| formula | symmetry | system | functional | remark | result |
|---|---|---|---|---|---|
| CoSi2(110)/ML HfS2 contact | - | - | ML-r²SCAN+rVV10 with HSE06 band edges | this method failed a lab check | electron injection barrier 0.35 eV |
| Na-Au compound NaAu | Fm-3m | (1 0 0) slab | ML-r²SCAN+rVV10 | - | ionisation energy 4.74 eV |
| amorphous Si91Ge5B4 oxynitride with 87% N | - | - | ML-DFT (r2SCAN) | a learned potential made the glass | ε_s 8.1 |
| Tc3Ag on amorphous HfSiO4 | - | - | ML-DFT (r2SCAN) | a learned potential made the glass | rigid work of separation 0.73 J/m² |
| YB12/β-Ga2O3(100) metal-semiconductor junction | - | - | ML-r²SCAN with HSE06 band edges | this method failed a lab check | electron injection barrier 0.18 eV |
| SrSi/diamond(100) metal-semiconductor junction | - | - | ML-r²SCAN with HSE06 band edges | this method failed a lab check | electron injection barrier 4.09 eV |
| lithium copper germanide (Li5Cu2Ge2) | P-3m1 | (0001) slab | ML-DFT (r2SCAN) | - | work function Φ 2.57 eV |
| Ca2OBr2 | P21/c | neutral vacancy on the O sublattice (VO), O-rich limit | ML-DFT (LDA) | - | energy of formation 6.07 eV |
| sodium iron chromium oxide (Na2FeCrO4) | I-4m2 | - | ML-r²SCAN+U | - | predicted bandgap 1.75 eV |
| Sc2NS(0001) surface | R-3m | - | ML-DFT (r2SCAN) | - | work function Φ 5.01 eV |
| scandium indium telluride (ScInTe3) | Pnma | - | ML-DFT (r2SCAN) | - | electronic dielectric permittivity ε_el (r2SCAN meta-GGA) 8.9 |
| barium manganese oxide (BaMn3O6) | C2 | Ba self-interstitial (Ba_{i}), in the growth environment that most promotes this defect | ML-r²SCAN with HSE06 band edges | further charges may be stable | formation energy for E_F in the middle of the band gap 4.64 eV |
| amorphous Si65Y35 oxynitride with 21% N | - | - | an ML model of a learned potential | - | ρ 3.55 g/cc |
| Ca3(BF4)F5 | P21/c | - | ML-hybrid DFT (HSE06) | - | optical permittivity ε_opt 2.04 |
| Fe3MgP8 | P2/m | (110) surface | an ML model of the study of adsorption in HSE06 (starting from r²SCAN's structures) | - | adsorption energy E_ads of H at the HSE06 level -0.58 eV |
| ZrPt2As2 | I4/mmm | neutral As vacancy, As-rich | ML-DFT (r2SCAN) | - | energy of formation 0.17 eV |
| Ni(111) on Si-ended La2SiO5(010) (X1 oxyorthosilicate structure) | - | - | ML-r²SCAN+rVV10 with HSE06 band edges | - | electron injection barrier 2.36 eV |
| HfN/Si(110) metal-semiconductor junction, with Sb segregated at the interface | - | - | ML-DFT (r2SCAN) | - | specific interfacial energy 1.31 J/m² |
| Ir(111)/ML phosphorene contact | - | - | ML-r²SCAN+rVV10 with HSE06 band edges | this method failed a lab check | electron injection barrier 0.39 eV |
| nickel niobium oxide (Ni3NbO6) | Pbcn | - | ML-r²SCAN+U | - | valence-band hole effective mass 4.8 m_0 |
| Y2FeCoC2 | Immm | (011) surface | ML-RPBE | - | E_ads(N) from RPBE -1.05 eV |
| Hg3Te2F2 | I213 | - | ML-DFT (r2SCAN) | without LO-TO splitting | highest phonon wavenumber at q = 0 (without LO–TO splitting) 236 cm^-1 |
| BeC2O4 | P-1 | - | ML-DFT (r2SCAN) | - | electronic dielectric permittivity ε_el (r2SCAN meta-GGA) 2.62 |
| β-(Al0.625Ga0.375)2O3/β-Sc2O3 heterojunction, (010) orientation, at the in-plane lattice constant of β-Al1.25Ga0.75O3 | - | - | an ML model of a dielectric-dependent hybrid + SOC | this method failed a lab check | conduction-band offset (β-Sc2O3 minus β-Al1.25Ga0.75O3) -0.12 eV |